Estimates from a network trained on simulations for possibly hypothetical materials.

Within ML-r²SCAN, Na4Ga2HgTe2Se4 (space group Pmma) is found to have a m_e* of 0.262 m0.

Within ML-r²SCAN, Sc3Hf deposited on a-ZrO2 (remark: a learned potential made the glass) is found to have an unrelaxed work of separation of 4.93 J/m².

Sr21Ca3I8Br40 (space group I41/a) was studied in ML-HSEsol, where its optical permittivity ε_opt equals 3.24.

Within ML-r²SCAN, the Mg_Sn + Sn_Mg antisite pair in Mg6Ti2Zn4Sn3O20 (space group Pbam) (charge: 0) is found to have an energy required to interchange two atoms on nearby lattice sites of 0.33 eV.

Within ML-r²SCAN with HSE06 band edges, AlSb (110) with a Mo3Ga overlayer (remark: this method failed a lab check) is found to have a Φ_Bn of 0.87 eV.

Within ML-r²SCAN, Ag2ZrZn (space group P63/mmc) is found to have a shear modulus G of 37.6 GPa.

C4H2CdN2O2 (space group P-1) was studied in ML-r²SCAN+rVV10, where its m_e* equals 7.0 m0.

Within ML-r²SCAN+rVV10, hexagonal Pt2Si3 (10-10)/MgCu2-type HfMo2 (100) (remark: this method failed a lab check) is found to have a work of separation of 4.22 J/m².

BaNiIrGe2 (space group I-4m2) was studied in ML-r²SCAN, where its bulk modulus B equals 68 GPa.

Within ML-HSE, Bi7As7PbS22 (space group P1) is found to have a predicted bandgap of 1.87 eV.

La3RbTe2 (space group Pmmm) was studied in ML-r²SCAN+rVV10, where its E_f equals -1.15 eV per atom.

ordered K2SiTe2.5Se0.5 (space group P-1) was studied in ML-r²SCAN+rVV10, where its shear modulus G equals 6.3 GPa.

the interface of In0.5Al0.5As0.9375P0.0625 with In0.3125Al0.4375Ga0.25As, pseudomorphic on AlAs0.5Sb0.5(001) was studied in ML-HSE06 + spin-orbit coupling (remark: this method failed a lab check), where its conduction band lineup (In0.3125Al0.4375Ga0.25As measured from In0.5Al0.5As0.9375P0.0625) equals -0.07 eV.

Within ML-r²SCAN, the (110) surface of Hf4GaFe2 (space group Cmcm) is found to have a surface energy σ of 1.99 J/m².

amorphous Al0.7Nb0.3O1.8 on Ga2AsSb was studied in ML-r²SCAN with hybrid band edges (remark: a learned potential made the glass; this method failed a lab check), where its conduction band offset (CBO, Al0.7Nb0.3O1.8 relative to Ga2AsSb) equals 1.77 eV.

Cs6HgCl8 (space group R-3) was studied in ML-r²SCAN+rVV10, where its predicted bandgap equals 3.37 eV.

Within ML-HSE, La4Mg2Mn4Zn3S15 (space group C2/c) is found to have a predicted bandgap of 2.67 eV.

Within ML-r²SCAN+rVV10, 2L-MoO2F2 (remark: this method failed a lab check) is found to have a work of separation of 0.297 J/m².

amorphous K49Zr25Ga17P9 oxide was studied in ML-r²SCAN with HSE06's shift (remark: a learned potential made the glass; this method failed a lab check), where its predicted Tauc gap energy E_T equals 4.96 eV.

The (100) surface of HfIrMoS7 (space group C2/m) was studied in ML-r²SCAN+D4, where its work function φ equals 6.03 eV.

Within ML-r²SCAN+rVV10, 2L-Sb2As2Se5 (remark: this method failed a lab check) is found to have a work of separation of 0.326 J/m².

Within ML-r²SCAN+rVV10, amorphous Ta66Hf19Sr12Sc3 oxide (remark: a learned potential made the glass) is found to have a mass density of 7.59 g cm⁻³.

Within ML-r²SCAN, Ru at infinite dilution in fcc Rh is found to have a solution energy relative to the elemental solute of 0.11 eV.

NiSi2O5 (space group P1) was studied in ML-r²SCAN+U+rVV10, where its bulk modulus B equals 46.5 GPa.